# Values estimated by a neural network for real and hypothetical materials

La3AsBr3 (I4132) was studied in ML-r2SCAN+rVV10, where its σ_abs/V for a small spherical nanoparticle in water at λ = 400–700 nm equals 16.4 μm²/μm³.

CaCu3Bi2 (C2/m) was studied in ML-r2SCAN, where its σ_abs/V for a small spherical nanoparticle in water at λ = 400–700 nm equals 12.5 μm²/μm³.

MoCrRhIr (Pmmm) was studied in ML-r2SCAN, where its σ_abs/V for a small spherical nanoparticle in water at λ = 400–700 nm equals 7.34 μm²/μm³.

Within ML-r2SCAN, ScCoSn3 (Cmmm) is found to have a σ_abs/V for a small spherical nanoparticle in water at λ = 400–700 nm of 11.3 μm²/μm³.

Within ML-r2SCAN, Ti2MgCu3 (P-3m1) is found to have a σ_abs/V for a small spherical nanoparticle in water at λ = 400–700 nm of 19.0 μm²/μm³.

Within ML-r2SCAN, Sc6PtAs5 (Immm) is found to have a σ_abs/V for a small spherical nanoparticle in water at λ = 400–700 nm of 13.1 μm²/μm³.

Sr2Ag2PdSb (P-6m2) was studied in ML-r2SCAN+rVV10, where its σ_abs/V for a small spherical nanoparticle in water at λ = 400–700 nm equals 18.9 μm²/μm³.

Hf4GaN2Se (P-6m2) was studied in ML-r2SCAN, where its σ_abs/V for a small spherical nanoparticle in water at λ = 400–700 nm equals 16.1 μm²/μm³.

VMg2GeSi (I4mm) was studied in ML-r2SCAN, where its σ_abs/V for a small spherical nanoparticle in water at λ = 400–700 nm equals 11.2 μm²/μm³.

Within ML-r2SCAN, Al4Cr2Fe (R-3m) is found to have a σ_abs/V for a small spherical nanoparticle in water at λ = 400–700 nm of 11.7 μm²/μm³.

Within ML-r2SCAN, In5Sn5Te2Pd12 (Immm) is found to have a σ_abs/V for a small spherical nanoparticle in water at λ = 400–700 nm of 20.5 μm²/μm³.

Zr3Al5Pd3Pt2 (R3) was studied in ML-r2SCAN, where its σ_abs/V for a small spherical nanoparticle in water at λ = 400–700 nm equals 13.3 μm²/μm³.

Within ML-r2SCAN, Pd4Cu3Ga (I4/mmm) is found to have a σ_abs/V for a small spherical nanoparticle in water at λ = 400–700 nm of 19.8 μm²/μm³.

Within ML-r2SCAN, LaZrScAg2Pt (P1) is found to have a σ_abs/V for a small spherical nanoparticle in water at λ = 400–700 nm of 20.6 μm²/μm³.

Within ML-r2SCAN, Sr2TiSi3Ga4 (P-4m2) is found to have a σ_abs/V for a small spherical nanoparticle in water at λ = 400–700 nm of 12.0 μm²/μm³.

Within ML-r2SCAN, Hf2ScTa2Nb8Pt2 (P1) is found to have a σ_abs/V for a small spherical nanoparticle in water at λ = 400–700 nm of 12.8 μm²/μm³.

Within ML-r2SCAN, W2MnSnN (P4/mmm) is found to have a σ_abs/V for a small spherical nanoparticle in water at λ = 400–700 nm of 12.8 μm²/μm³.

Ti6RhSb2 (P-62m) was studied in ML-r2SCAN, where its σ_abs/V for a small spherical nanoparticle in water at λ = 400–700 nm equals 14.0 μm²/μm³.

Ni4Li5Ag (P4/mmm) was studied in ML-r2SCAN, where its σ_abs/V for a small spherical nanoparticle in water at λ = 400–700 nm equals 22.9 μm²/μm³.

Within ML-r2SCAN, Y3CuO (Pnma) is found to have a σ_abs/V for a small spherical nanoparticle in water at λ = 400–700 nm of 24.5 μm²/μm³.

Within ML-r2SCAN, CuSe2Te4 (C2/m) is found to have a σ_abs/V for a small spherical nanoparticle in water at λ = 400–700 nm of 11.9 μm²/μm³.

Cr5S5O4 (I4/mmm) was studied in ML-r2SCAN+rVV10, where its σ_abs/V for a small spherical nanoparticle in water at λ = 400–700 nm equals 12.2 μm²/μm³.

LaGeB3Pt6 (P-3m1) was studied in ML-r2SCAN, where its σ_abs/V for a small spherical nanoparticle in water at λ = 400–700 nm equals 16.1 μm²/μm³.

Within ML-r2SCAN, Mg12Zn11AgRh3 (R-3) is found to have a σ_abs/V for a small spherical nanoparticle in water at λ = 400–700 nm of 13.7 μm²/μm³.

Fe6ZnSi (P4/mmm) was studied in ML-r2SCAN, where its σ_abs/V for a small spherical nanoparticle in water at λ = 400–700 nm equals 16.3 μm²/μm³.

Within ML-r2SCAN, La2Pd6GaSn (C2/m) is found to have a σ_abs/V for a small spherical nanoparticle in water at λ = 400–700 nm of 18.1 μm²/μm³.

Al2Ga2Re3W (P-6m2) was studied in ML-r2SCAN, where its σ_abs/V for a small spherical nanoparticle in water at λ = 400–700 nm equals 9.8 μm²/μm³.

Mg6PdSb (Pm-3) was studied in ML-r2SCAN, where its σ_abs/V for a small spherical nanoparticle in water at λ = 400–700 nm equals 14.1 μm²/μm³.

Ba2Mg3ZrGa2Sn4 (C2/m) was studied in ML-r2SCAN, where its σ_abs/V for a small spherical nanoparticle in water at λ = 400–700 nm equals 11.8 μm²/μm³.

Within ML-r2SCAN+rVV10, YRhTe4 (P2/m) is found to have a σ_abs/V for a small spherical nanoparticle in water at λ = 400–700 nm of 16.1 μm²/μm³.

Within ML-r2SCAN, Ba7Mg3In3Ag2Sb12Rh9 (Cm) is found to have a σ_abs/V for a small spherical nanoparticle in water at λ = 400–700 nm of 18.9 μm²/μm³.

Within ML-r2SCAN, Al2ZrInN (P4/mmm) is found to have a σ_abs/V for a small spherical nanoparticle in water at λ = 400–700 nm of 11.8 μm²/μm³.